Surrogate-model predictions

We ran ML-predicted HSE06 on a Cd–Fe defect pair (Cd_Zn–Fe_i) in InGaZnO4 (#10) (ordered alloy) and found that its association energy (Cd_Zn^{0} + Fe_i^{+2} -> (Cd_Zn-Fe_i)^{+2}, positive means attraction) is 0.17 eV.
When an Ag–H defect pair (Ag_Al–H_i) in theta-Al2O3 (#12) is calculated with estimated HSE06, the association energy (Ag_Al^{-2} + H_i^{-1} -> (Ag_Al-H_i)^{-3}, positive means attraction) is -0.64 eV.
We ran ML-predicted HSE06 on Br on S's site next to In on W's site in 2H-WS2 (P63/mmc) and found that its association energy (Br_S^{+1} + In_W^{-1} -> (Br_S-In_W)^{0}, positive means attraction) is 0.67 eV.
We ran ML-predicted HSE06 on a Ba–Zr defect pair (Ba_Ga–Zr_Ga) in monoclinic Ga2O3 and found that its association energy (Fermi level at the conduction band minimum, positive means attraction) is 0.53 eV.